Sn₅Au₃Sr₂ [Ibam] was studied in ML-r²SCAN, where its bare Drude plasma energy equals 3.8 eV. In₂ZnSr₆ [P-62m] was studied in ML-r²SCAN, where its bare Drude plasma energy equals 2.2 eV. AlMg₂BaSi [I4mm] was studied in ML-r²SCAN, where its bare Drude plasma energy equals 3.6 eV. Within ML-r²SCAN, MnNb₂Ti [P-3] is found to have a bare Drude plasma energy of 3.4 eV. Within ML-r²SCAN, SrLaPd2 [P4/mmm] is found to have a bare Drude plasma energy of 4.6 eV. InTiScY₃ [C2/m] was studied in ML-r²SCAN, where its bare Drude plasma energy equals 1.7 eV. Rh₁₉Pt₂Mn₁₀Mg₂Ba₃ [Pc] was studied in ML-r²SCAN, where its bare Drude plasma energy equals 2.6 eV. Mg3Ir7Ga2 [R-3m] was studied in ML-r²SCAN, where its bare Drude plasma energy equals 2.7 eV. Ti₄N₅In [P4/mmm] was studied in ML-r²SCAN, where its bare Drude plasma energy equals 5.0 eV. Rh₃NbHf₂ [P4/mmm] was studied in ML-r²SCAN, where its bare Drude plasma energy equals 5.2 eV. Within ML-r²SCAN, Co₂₀Ti₃N₆ [Fm-3m] is found to have a bare Drude plasma energy of 1.8 eV. Within ML-r²SCAN, Cu₂CaGe₂ [P4/nmm] is found to have a bare Drude plasma energy of 6.0 eV. Pd₈Sb [I4/mmm] was studied in ML-r²SCAN, where its bare Drude plasma energy equals 4.9 eV. RhCe₂B₂ [P4/mbm] was studied in ML-r²SCAN, where its bare Drude plasma energy equals 2.5 eV. Within ML-r²SCAN, ScHf₆Sb₃N₃ [P6₃/mcm] is found to have a bare Drude plasma energy of 3.9 eV. Bi₄Pd₃CaU₂ [P-4m2] was studied in ML-r²SCAN+rVV10, where its bare Drude plasma energy equals 2.3 eV.